Rough figures, taken from calculations and perturbed at random

{"formula": "monoclinic HfO2", "sg": "P2_1/c", "case": "interstitial Pd diffusion, +2 charge state", "xc": "approximate hybrid DFT (HSE06)", "barrier to migration along the (1 0 0) plane [eV]": 3.38}
{"formula": "3C-CSi", "sg": "F-43m", "case": "interstitial Cr diffusion, +1 charge state, unpaired electrons: 5", "xc": "approximate hybrid DFT (HSE06)", "ΔEm for 3D migration [eV]": 2.69}
{"formula": "wurtzite BeO", "sg": "P6_3mc", "case": "vacancy-assisted diffusion of substitutional Ti on Be sites, neutral", "xc": "approximate DFT (r2SCAN)", "barrier to migration along the (0 0 1) plane [eV]": 2.62}
{"formula": "BAs", "sg": "F-43m", "case": "Mo migration by the interstitial mechanism, zinc-blende, charge 0", "xc": "approximate hybrid DFT (HSE06)", "remark": "In r2SCAN the search met a form with two or more host atoms on other elements' sites, 2.7 eV under the path's top", "ΔEm for 3D migration [eV]": 3.7}
{"formula": "zinc-blende TeZn", "sg": "F-43m", "case": "vacancy-assisted diffusion of substitutional Si on Zn sites, neutral", "xc": "approximate DFT (r2SCAN)", "ΔEm for 3D migration [eV]": 1.82}
{"formula": "SrTiO3", "sg": "I4/mcm", "case": "S migration by the interstitial mechanism, tetragonal, charge +2", "xc": "approximate DFT (r2SCAN)", "ΔEm for 3D migration [eV]": 0.82}
{"formula": "rutile O2Sn", "sg": "P4_2/mnm", "case": "interstitial Ru diffusion, +2 charge state", "xc": "approximate DFT (r2SCAN)", "remark": "At the highest saddle the closed shell isn't the lowest electronic state; If the spin changes on the way, to 2 unpaired electrons, the barrier in r2SCAN could be as low as 1.88 eV", "ΔEm for 3D migration [eV]": 3.02}
{"formula": "zinc-blende SeZn", "sg": "F-43m", "case": "interstitial Si diffusion, neutral", "xc": "approximate DFT (r2SCAN)", "ΔEm for 3D migration [eV]": 0.73}
{"formula": "rhombohedral LiO3Ta", "sg": "R3c", "case": "interstitial Ge diffusion, +4 charge state", "xc": "approximate DFT (r2SCAN)", "ΔEm for 3D migration [eV]": 3.05}
{"formula": "zinc-blende GaSb", "sg": "F-43m", "case": "interstitial Mn diffusion, +1 charge state, unpaired electrons: 4", "xc": "approximate DFT (r2SCAN)", "ΔEm for 3D migration [eV]": 0.8}
{"formula": "BN", "sg": "F-43m", "case": "Mg migration by the vacancy mechanism, zinc-blende, on B's site, paired with a vacancy of B, charge -4", "xc": "approximate hybrid DFT (HSE06)", "remark": "The guest and the vacancy have formal charges of one sign, so they may repel, and be kept together only by the definition", "ΔEm for 3D migration [eV]": 3.48}
{"formula": "rutile O2Ti", "sg": "P4_2/mnm", "case": "interstitial Ca diffusion, +2 charge state", "xc": "approximate DFT (r2SCAN)", "remark": "The test that the top is a first-order saddle didn't settle", "migration energy barrier along the [0 0 1] direction [eV]": 1.79}